Note: every value here is a machine-learned estimate of the named method's result; none was calculated or measured. Some random noise has been added.

Within the ML-estimated HSE06 approximation, the binding energy for the first-neighbour pair formed by Fe on the W sublattice and the Na_W substitutional defect in monolayer WS2 (remark: all defects neutral) takes the value 1.06 eV.
Based on ML-estimated HSE06, the binding energy for an interstitial Na atom taken up by the Ga monovacancy in GaSb (F-43m) (remark: all defects neutral) is estimated at 1.4 eV.
In the case of a complex of substitutional Ni on the Ga site and substitutional C on the O site at nearest-neighbour separation in β-Ga2O3, the neutral-pair binding energy (positive when the pair is more stable than its separate neutral parts) from ML-estimated HSE06 is 0.2 eV.
The ML-estimated HSE06 number for the neutral complex binding energy of Te occupying one C site next to the Se-on-C substitution in 3C-SiC is -0.4 eV.
Density functional theory with ML-estimated HSE06 puts the binding energy for an extra Cu atom between lattice sites paired with Zn at an interstitial site at nearest-neighbour distance in α-Al2O3 (remark: all defects neutral) at -0.88 eV.
What does ML-estimated HSE06 give for the binding energy (separated minus paired, all defects neutral) of one P atom in place of a host O atom as a nearest neighbour of interstitial Nb in crystalline InGaZnO4, with Ga and Zn ordered in rows? 2.78 eV.
[ML-estimated HSE06] The binding energy (separated minus paired, all defects neutral) for the Hf_i defect directly beside the W_i defect in In2O3 (Ia-3) is -0.1 eV.
The value we adopt for the ML-estimated HSE06 binding energy (cost of moving the two defects far apart, all species neutral) of a defect pair in bixbyite In2O3 with Mo at a site normally held by In next to substitutional As on the In site is 0.3 eV.
The binding energy for the Zr interstitial and a single O interstitial side by side in zircon, ZrSiO4 (remark: all defects neutral), according to ML-estimated HSE06, is about 5.30 eV.
Our ML-estimated HSE06 estimate of the pair stabilization energy (energy saved by combining two neutral defects into a neutral complex) for a complex of a single C atom replacing O and one Si atom in place of a host O atom at nearest-neighbour separation in TiO2 (P42/mnm) is 0.5 eV.
The ML-estimated HSE06 result for the association energy (energy released on pairing, with all species neutral) of an interstitial C atom next to the Y_Zr substitutional defect in HfZrO4 (Pc) is about 2.0 eV.
System: one Pd atom adsorbed on the sheet in the first coordination shell of N occupying one Se site in monolayer WSe2; functional: ML-estimated HSE06; pair stabilization energy (energy saved by combining two neutral defects into a neutral complex): about 2.3 eV.
Note that the ML-estimated HSE06 neutral binding energy (referenced to the two isolated neutral defects, positive if pairing is favoured) for Te occupying one N site paired with substitutional O on the N site at nearest-neighbour distance in Si3N4 is 1.44 eV.
We report the ML-estimated HSE06 defect-pair binding energy (all species neutral, positive for attraction) for interstitial Al and Cu substituting for W on neighbouring sites in bulk 2H-WS2 as 3.0 eV.
At the ML-estimated HSE06 level, the binding energy (cost of moving the two defects far apart, all species neutral) for the Mn interstitial and interstitial Ag on neighbouring sites in GaN is about 1.4 eV.
Within ML-estimated HSE06, the binding energy (neutral pair relative to its separate neutral parts, positive if bound) for a single B atom replacing Al and In at a site normally held by La side by side in rhombohedral LaAlO3 comes to 0.6 eV.
For a system consisting of Cr occupying one Ge site immediately neighbouring As occupying one O site in quartz-type GeO2, the ML-estimated HSE06 neutral-pair binding energy (positive when the pair is more stable than its separate neutral parts) is 1.2 eV.
